Machine-learning estimates for known or invented materials (not calculations)

With ML-r2SCAN with HSE06 band edges, we obtain for the GaN(10-10)–Hf2Au interface (remark: this method failed a lab check) an electron barrier of 0.62 eV. Calculations on Hf2Au on diamond(111) with ML-r2SCAN with HSE06 band edges (remark: this method failed a lab check) yield an electron barrier of 4.13 eV. With ML-r2SCAN with HSE06 band edges, we obtain for the β-Ga2O3(-201)–Sn4As3 interface (remark: this method failed a lab check) an electron barrier of 0.50 eV. Calculations on the Si(001)–CrB interface, with C segregation with ML-r2SCAN with HSE06 band edges (remark: this method failed a lab check) yield an electron barrier of 0.61 eV. With ML-r2SCAN with HSE06 band edges, we obtain for the In2AsP(001)–Ir2P interface (remark: this method failed a lab check) an electron barrier of -0.03 eV. With ML-r2SCAN with HSE06 band edges, we obtain for TaMoN on AlN(000-1) (remark: this method failed a lab check) an electron barrier of 2.26 eV. Calculations on the ZnO(000-1)–PdBi2 interface with ML-r2SCAN with HSE06 band edges (remark: this method failed a lab check) yield an electron barrier of 0.62 eV. Calculations on the ZnO(10-10)–Ga interface with ML-r2SCAN with HSE06 band edges (remark: this method failed a lab check) yield an electron barrier of -0.17 eV. With ML-r2SCAN with HSE06 band edges, we obtain for the Si(111)–ScGe interface (remark: this method failed a lab check) an electron barrier of 0.27 eV. With ML-r2SCAN with HSE06 band edges, we obtain for the c-BN(110)–Hf2Cu interface (remark: this method failed a lab check) an electron barrier of 3.25 eV. With ML-r2SCAN with HSE06 band edges, we obtain for the diamond(110)–TiCu interface (remark: this method failed a lab check) an electron barrier of 4.34 eV. Calculations on the β-Ga2O3(100)–PtSb interface with ML-r2SCAN with HSE06 band edges (remark: this method failed a lab check) yield an electron barrier of 0.96 eV. With ML-r2SCAN with HSE06 band edges, we obtain for the O-terminated diamond(110)–Sc5Si3 interface (remark: this method failed a lab check) an electron barrier of 3.19 eV. With ML-r2SCAN with HSE06 band edges, we obtain for ScGa3 on GaP(110) (remark: this method failed a lab check) an electron barrier of 1.12 eV. Calculations on Pd2Ga on H-terminated diamond(111) with ML-r2SCAN with HSE06 band edges (remark: this method failed a lab check) yield an electron barrier of 4.77 eV. With ML-r2SCAN with HSE06 band edges, we obtain for the Ge(111)–LaNi3 interface (remark: this method failed a lab check) an electron barrier of 0.46 eV. With ML-r2SCAN with HSE06 band edges, we obtain for the H-terminated diamond(001)–NbCrN interface (remark: this method failed a lab check) an electron barrier of 4.49 eV. With ML-r2SCAN with HSE06 band edges, we obtain for LaPt2 on InGaP2(001) (remark: this method failed a lab check) an electron barrier of 0.61 eV. Calculations on the AlGaN2(10-10)–MoRh3 interface with ML-r2SCAN with HSE06 band edges (remark: this method failed a lab check) yield an electron barrier of 2.17 eV. With ML-r2SCAN with HSE06 band edges, we obtain for the GaSb(110)–TiCu interface (remark: this method failed a lab check) an electron barrier of 0.24 eV. With ML-r2SCAN with HSE06 band edges, we obtain for MoB on α-Ga2O3(0001) (remark: this method failed a lab check) an electron barrier of 0.58 eV. Calculations on the 3C-SiC(110)–Mo3Si interface with ML-r2SCAN with HSE06 band edges (remark: this method failed a lab check) yield an electron barrier of 0.54 eV. With ML-r2SCAN with HSE06 band edges, we obtain for the 4H-SiC(000-1)–HfGa3 interface (remark: this method failed a lab check) an electron barrier of 1.85 eV. Calculations on ErAu2 on GaN(10-10) with ML-r2SCAN with HSE06 band edges (remark: this method failed a lab check; 4f levels left out) yield an electron barrier of 0.80 eV. Calculations on the c-BN(110)–YGa6 interface with ML-r2SCAN with HSE06 band edges (remark: this method failed a lab check) yield an electron barrier of 2.30 eV. With ML-r2SCAN with HSE06 band edges, we obtain for the ZnO(10-10)–NiSi2 interface (remark: this method failed a lab check) an electron barrier of -0.12 eV. Calculations on the Si(001)–YCu5 interface with ML-r2SCAN with HSE06 band edges (remark: this method failed a lab check) yield an electron barrier of 0.22 eV. With ML-r2SCAN with HSE06 band edges, we obtain for the GaN(000-1)–TaRu interface (remark: this method failed a lab check) an electron barrier of 0.66 eV. With ML-r2SCAN with HSE06 band edges, we obtain for the Ge(111)–ScIr interface (remark: this method failed a lab check) an electron barrier of 0.36 eV. With ML-r2SCAN with HSE06 band edges, we obtain for the ZnO(000-1)–Ca2In interface (remark: this method failed a lab check) an electron barrier of -0.01 eV. With ML-r2SCAN with HSE06 band edges, we obtain for the c-BN(110)–V3Sn interface (remark: this method failed a lab check) an electron barrier of 3.09 eV. With ML-r2SCAN with HSE06 band edges, we obtain for the ZnS(001)–YAg interface (remark: this method failed a lab check) an electron barrier of 0.77 eV.